## junction between Ge₀.₉₀₆₂₅Si₀.₀₉₃₇₅ and AlSb₀.₁₂₅P₀.₈₇₅, coherently strained to (110)-oriented GaAs
ML-HSE06+SOC results
remark: this method failed a lab check
electron barrier from the first layer into the second: -0.24 eV

## junction between Ga₀.₈₇₅In₀.₁₂₅N and Ga₀.₈₁₂₅Al₀.₁₈₇₅N, coherently strained to (0001)-oriented AlN
ML-HSE06+SOC results
remark: this method failed a lab check
electron barrier from the first layer into the second: 0.64 eV

## In0.125Ga0.875P/In0.125Al0.125Ga0.75P on GaAs(001)
ML-HSE06+SOC results
remark: this method failed a lab check
electron barrier from the first layer into the second: -0.02 eV

## junction between Si₀.₂₁₈₇₅Ge₀.₇₅Sn₀.₀₃₁₂₅ and Ge₀.₈₁₂₅Si₀.₁₈₇₅, coherently strained to (110)-oriented Ge
ML-HSE06+SOC results
remark: this method failed a lab check
electron barrier from the first layer into the second: -0.01 eV

## junction between Ga₀.₄₃₇₅In₀.₅₆₂₅As and Al₀.₂₅In₀.₇₅As, coherently strained to (001)-oriented GaAs
ML-HSE06+SOC results
remark: this method failed a lab check
electron barrier from the first layer into the second: 0.18 eV

## junction between Al₀.₆₂₅Ga₀.₃₇₅As₀.₆₈₇₅P₀.₃₁₂₅ and GaP₀.₈₁₂₅As₀.₁₈₇₅, coherently strained to (110)-oriented GaAs
ML-HSE06+SOC results
remark: this method failed a lab check
electron barrier from the first layer into the second: -0.04 eV

## junction between Ga₀.₆₈₇₅In₀.₃₁₂₅Sb and Al₀.₁₂₅Ga₀.₈₇₅As₀.₈₁₂₅Sb₀.₁₈₇₅, coherently strained to (001)-oriented In₀.₃₁₂₅Ga₀.₆₈₇₅As
ML-HSE06+SOC results
remark: this method failed a lab check
electron barrier from the first layer into the second: -0.14 eV

## AlAs0.125Sb0.875/Zn0.5625Cd0.4375S0.5625Te0.4375 on InP(110)
ML-HSE06+SOC results
remark: this method failed a lab check
electron barrier from the first layer into the second: -0.39 eV

## junction between In₀.₇₅Ga₀.₂₅As₀.₅₆₂₅P₀.₄₃₇₅ and Al₀.₅In₀.₅As, coherently strained to (001)-oriented In₀.₃₁₂₅Al₀.₆₈₇₅As₀.₉₃₇₅P₀.₀₆₂₅
ML-HSE06+SOC results
remark: this method failed a lab check
electron barrier from the first layer into the second: 0.45 eV

## junction between Cd₀.₇₅Mg₀.₂₅S₀.₃₁₂₅Se₀.₆₂₅Te₀.₀₆₂₅ and InP₀.₉₃₇₅As₀.₀₆₂₅, coherently strained to (001)-oriented InAs
ML-HSE06+SOC results
remark: this method failed a lab check
electron barrier from the first layer into the second: -0.13 eV

## junction between InSb₀.₂₅As₀.₇₅ and Al₀.₄₃₇₅In₀.₅₆₂₅As, coherently strained to (001)-oriented In₀.₇₅Al₀.₂₅As
ML-HSE06+SOC results
remark: this method failed a lab check
electron barrier from the first layer into the second: 0.51 eV

## junction between ZnSe₀.₈₁₂₅S₀.₁₈₇₅ and GaAs, coherently strained to (001)-oriented GaAs₀.₁₂₅P₀.₈₇₅
ML-HSE06+SOC results
remark: this method failed a lab check
electron barrier from the first layer into the second: 0.02 eV